Source of all values: a machine-learned model estimating the named method's output, not calculations or measurements. Some random noise has been added.

For the Ag(001)/MoSi2(001) boundary decorated with an amount of O equivalent to 0.82 ML (remark: not checked against measurements), the relaxed separation work at the estimated r2SCAN level of theory is 0.49 J m⁻².
For a system consisting of the TiN(001)-on-C-terminated W2C(110) interface carrying a sheet density of 1.1e15 F atoms per cm² (remark: not checked against measurements), the estimated r2SCAN relaxed interfacial work of separation is 1.18 J m⁻².
When a film of Fe(110) on ZnF2(110) with Mg at a coverage of 0.57 ML at the interface (remark: this method failed a lab check: a work of adhesion's change between two substrates) is treated with estimated r²SCAN+rVV10, the relaxed adhesion energy (work per area to split the interface, minimized over which surface keeps the impurity) is 1.0 J m⁻².
The estimated r²SCAN+rVV10 prediction for the relaxed work of adhesion of the W(110)-on-WO2(111) interface carrying Ti at 0.62 monolayer coverage (remark: this method has passed no lab check, and failed one on pairs that react) is 3.50 J m⁻².
At the estimated r2SCAN level, the impurity-modified work of separation for Y(0001) bonded to YF3(010) with a sheet density of 5.4e14 B atoms per cm² in between (remark: not checked against measurements) is 1.07 J m⁻².
